Task: estimate the ML-r²SCAN result for BiAu4Sr (space group F-43m, #216).
Answer: plasma frequency 3.60 eV

Q: What does ML-r2SCAN+rVV10 give for MnTe4Br5Cl2 (space group P21/m, #11)?
A: The hole mass is 2.42 m_e.

Task: estimate the ML-r²SCAN result for Cu2Ni2Si (space group Fmm2).
Answer: predicted band gap 0.00 eV

Q: What does ML-r2SCAN+rVV10 with HSE06 band edges give for Pd(111) on Al2O3(0001) (corundum structure)?
A: The electron barrier is 5.82 eV.

Q: What does ML-r²SCAN give for As in the Cu matrix (T = 400 K)?
A: The free energy of segregation to grain boundaries is -0.64 eV.

Task: estimate the ML-r²SCAN result for Zn2SrSi2O7 (space group P21, #4).
Answer: electronic permittivity by r2SCAN 2.91

Q: What does ML-r2SCAN+rVV10 with HSE06 band edges give for hexagonal K3As(0001) on hexagonal MoSe2(0001)?
A: The valence offset (film less substrate) is 0.83 eV.

Q: What does ML-r²SCAN give for amorphous SiO2/HfO2 with an oxide layer of 50% Sm and 50% Sc (remark: a learned potential made the glass; this method failed a lab check; the HfO2 is largely crystalline)?
A: The threshold shift is -0.330 V.

Task: estimate the ML-HSE06 result for the point defect N_O in BaAl2P4O14 (space group P-1, #2) (remark: further charges may be stable).
Answer: transition level above valence band (0/-1) 3.09 eV

Task: estimate the ML-r²SCAN result for Ti4Co8SiGe7Mo4 (space group C2/c).
Answer: bulk modulus 207 GPa

Q: What does ML-r²SCAN give for BiOBr (space group P4/nmm)?
A: The static dielectric constant is 40.1.

Task: estimate the ML-r²SCAN result for Ir2Ru3Ca2B4 (space group Fmmm, #69).
Answer: bulk modulus 183 GPa

Q: What does ML-r²SCAN give for K2HI2O6Br (space group Pca21, #29)?
A: The shear modulus is 13.8 GPa.

Task: estimate the ML-r2SCAN+rVV10 with HSE06 band edges result for cubic MgSe2(100) on triclinic HfZrO4(001) [baddeleyite (001)].
Answer: valence offset (film less substrate) 2.65 eV

Q: What does ML-r2SCAN+rVV10 give for a-Ge17Si26Sb57 (at.%) (remark: a learned potential made the glass)?
A: The formation energy is 0.19 eV/atom.

Q: What does ML-r2SCAN+rVV10 give for Rh(111)/Si-terminated W5Si3-structured W5Si3(110) (remark: this method failed a lab check)?
A: The work of separation is 4.51 J/m².

Task: estimate the ML-r2SCAN+rVV10 result for rutile IrO2(110) deposited on sodalite-type Ca4Al6O13(100) (remark: this method failed a lab check).
Answer: work of separation 1.31 J/m²

Task: estimate the ML-r2SCAN+rVV10 with HSE06 band edges result for P63/mmc Sc2O2S(0001) on P63/mmc MoTe2(0001).
Answer: valence offset (film less substrate) -0.69 eV

Task: estimate the ML-HSE06+SOC result for the Zn0.875Cd0.125O–Al0.8125In0.1875N heterointerface, (0001) orientation, at the in-plane lattice constant of ZnO (remark: this method failed a lab check).
Answer: electron barrier from the first layer into the second 1.03 eV

Q: What does ML-r²SCAN give for Cr in the Ir matrix (T = 800 K)?
A: The free energy of segregation to grain boundaries is -0.10 eV.

Q: What does ML-r2SCAN+rVV10 with HSE06 band edges give for orthorhombic PbZrO3(100) on tetragonal Cu2CdSiTe4(001)?
A: The valence offset (film less substrate) is -1.22 eV.

Task: estimate the ML-r2SCAN+rVV10 result for MoTaSb (100) (space group P4/nmm, #129).
Answer: surface energy 1.86 J/m²

Task: estimate the ML-HSE06+SOC result for the Ga0.1875In0.8125As–MgSe heterointerface, (001) orientation, at the in-plane lattice constant of InP (remark: this method failed a lab check).
Answer: hole barrier from the first layer into the second 1.88 eV

Q: What does ML-PBEsol give for AuPd4La2Ba3 (space group Pnma, #62)?
A: The bulk modulus is 44.5 GPa.

Task: estimate the ML-r²SCAN result for In in Pt at 550 K.
Answer: free energy of segregation to grain boundaries -0.18 eV

Q: What does ML-r2SCAN+U give for Ti2MgCaO6 (space group I4cm, #108) (remark: without LO-TO splitting)?
A: The highest zone-center phonon frequency is 808 cm⁻¹.

Q: What does ML-r²SCAN give for Zn2TaPt9 (space group P4/mmm)?
A: The formation energy is -0.56 eV per atom.

Q: What does ML-r²SCAN give for Mg2SrF6 (space group P-3m1, #164)?
A: The predicted band gap is 7.64 eV.

Task: estimate the ML-r2SCAN+rVV10 with HSE06 band edges result for cubic PdCu3(100) on a cubic GaN(110) substrate, coincidence cell 2 (remark: this method failed a lab check).
Answer: electron barrier 1.19 eV

Task: estimate the ML-r²SCAN result for La4YTi3FeSi (space group Cm).
Answer: plasma frequency 1.77 eV

Q: What does ML-r²SCAN give for ZrCu4S4 (space group P-43m, #215) (temperature: 300)?
A: The mean lattice thermal conductivity with one isotope of each element at 300 K by the Boltzmann equation in r2SCAN is 2.02 W/(m K).

Task: estimate the ML-r2SCAN, averaged at 300 K, over all directions result for Sc2VO8P (space group I-4m2, #119).
Answer: mean hole mass 3.6 mₑ